Estimates, from a fitted model

Columns: ML-estimated IP [electron-volts]; ML-estimated Debye temperature Θ_D [kelvins]
C5 Cl11 Cs1, 7.44 150
Ba1 Br3 Co1 H6 Sn1, 6.17 170
ZrS₁.₁Te₀.₉, 5.79 220
C1 N1 Ni1 S1, 6.52 300